| Formula | Theory | Remark | Separation work [J m⁻²] |
|---|---|---|---|
| Sn (100) coating on TiAl-ended Ti3AlN (001) (antiperovskite structure) | ML-r²SCAN+rVV10 | this method failed a lab check | 2.1 |